{"formula": "mullite-type Bi2Ga4O9", "case": "V_{Bi}×, Bi-rich", "xc": "ML-r²SCAN", "net moment change [μB]": 1.01}
{"formula": "tetragonal SrLaMn2O6", "sg": "I-42m", "case": "V_{La}×, La-rich", "xc": "ML-r²SCAN+U", "net moment change [μB]": -2.97}
{"formula": "triclinic Hg22H24N4NiS8", "sg": "P-1", "case": "V_{Hg}×, Hg-rich", "xc": "ML-r²SCAN+rVV10", "net moment change [μB]": 0.01}
{"formula": "orthorhombic TaCo2", "sg": "Cmcm", "case": "V_{Co}×, Co-rich", "xc": "ML-r²SCAN", "net moment change [μB]": 0.35}
{"formula": "tetragonal GdAlSi", "sg": "I41md", "case": "V_{Gd}×, Gd-rich", "xc": "ML-r²SCAN", "net moment change [μB]": 4.09}
{"formula": "orthorhombic Zn2SiS4", "sg": "Pnma", "case": "V_{Si}×, Si-rich", "xc": "ML-r²SCAN", "net moment change [μB]": -0.01}
{"formula": "tetragonal CaPtHg", "sg": "I41md", "case": "V_{Pt}×, Pt-rich", "xc": "ML-r²SCAN", "net moment change [μB]": -0.01}
{"formula": "CaBiGe", "sg": "P213", "case": "neutral Ca vacancy, Ca-rich", "xc": "ML-r²SCAN", "net moment change [μB]": -0.01}
{"formula": "tetragonal Y3CoOs2", "sg": "P4/mmm", "case": "V_{Co}×, Co-rich", "xc": "ML-r²SCAN", "net moment change [μB]": 1.70}
{"formula": "Rh7PtSi8", "sg": "P-1", "case": "neutral Si vacancy, Si-rich", "xc": "ML-r²SCAN", "net moment change [μB]": 0.00}
{"formula": "orthorhombic ThB2C", "sg": "Cmmm", "case": "V_{B}×, B-rich", "xc": "ML-r²SCAN", "net moment change [μB]": 0.00}
{"formula": "cubic Ag4(SO4)Bi", "sg": "P213", "case": "V_{Bi}×, Bi-rich", "xc": "ML-r²SCAN", "net moment change [μB]": 0.64}
{"formula": "Ag4P3", "sg": "Cmcm", "case": "neutral Ag vacancy, Ag-rich", "xc": "ML-r²SCAN", "net moment change [μB]": -0.01}
{"formula": "tetragonal ScGaNiSi2", "sg": "I-4m2", "case": "V_{Ni}×, Ni-rich", "xc": "ML-r²SCAN", "net moment change [μB]": 0.00}
{"formula": "triclinic MoPd2W2O10", "sg": "P-1", "case": "V_{O}×, O-rich", "xc": "ML-r²SCAN", "net moment change [μB]": 0.02}
{"formula": "Mn5Si3-type V5Si3", "case": "v_{Si}×, Si-rich", "xc": "ML-r²SCAN", "net moment change [μB]": 0.01}
{"formula": "chalcopyrite MgSnP2", "case": "V_{Mg}×, Mg-rich", "xc": "ML-r²SCAN", "net moment change [μB]": 0.01}
{"formula": "monoclinic Na2Y3(TeO3)4Cl3", "sg": "C2/c", "case": "V_{O}×, O-rich", "xc": "ML-r²SCAN", "net moment change [μB]": 0.00}
{"formula": "trigonal In2Mg4O9", "sg": "P-3c1", "case": "V_{Mg}×, Mg-rich", "xc": "ML-r²SCAN", "net moment change [μB]": 1.68}
{"formula": "monoclinic TcMgF5", "sg": "C2/c", "case": "V_{F}×, F-rich", "xc": "ML-r²SCAN", "net moment change [μB]": 1.06}
{"formula": "cubic ScBe2B12", "sg": "Fm-3m", "case": "V_{Sc}×, Sc-rich", "xc": "ML-r²SCAN", "net moment change [μB]": -0.01}
{"formula": "orthorhombic La3Pd4Ge4", "sg": "Immm", "case": "V_{Pd}×, Pd-rich", "xc": "ML-r²SCAN", "net moment change [μB]": -0.01}
{"formula": "cubic CoIn", "sg": "Im-3m", "case": "V_{In}×, In-rich", "xc": "ML-r²SCAN", "net moment change [μB]": 0.09}
{"formula": "tetragonal Be2GeSiAs4", "sg": "I-4", "case": "V_{Be}×, Be-rich", "xc": "ML-r²SCAN", "net moment change [μB]": 0.01}
{"formula": "orthorhombic Ti2Ni3", "sg": "Cmcm", "case": "V_{Ni}×, Ni-rich", "xc": "ML-r²SCAN", "net moment change [μB]": 0.01}
{"formula": "tetragonal Pt2Cu3Au", "sg": "P4/mmm", "case": "V_{Pt}×, Pt-rich", "xc": "ML-r²SCAN", "net moment change [μB]": 0.00}
{"formula": "monoclinic Sr8Y2WO15", "sg": "P21", "case": "V_{Y}×, Y-rich", "xc": "ML-r²SCAN", "net moment change [μB]": 0.93}
{"formula": "triclinic KSbO(OH)4", "sg": "P-1", "case": "V_{K}×, K-rich", "xc": "ML-r²SCAN", "net moment change [μB]": 1.07}
{"formula": "ZrVN2", "sg": "P4/mmm", "case": "neutral N vacancy, N-rich", "xc": "ML-r²SCAN", "net moment change [μB]": 0.03}
{"formula": "L21 Rh2MnAl", "case": "V_{Mn}×, Mn-rich", "xc": "ML-r²SCAN", "net moment change [μB]": 4.67}
{"formula": "cubic VNi2", "sg": "Fd-3m", "case": "v_{V}×, V-rich", "xc": "ML-r²SCAN", "net moment change [μB]": 0.26}
{"formula": "cubic ScFeIn3", "sg": "Pm-3m", "case": "V_{Sc}×, Sc-rich", "xc": "ML-r²SCAN", "net moment change [μB]": 0.25}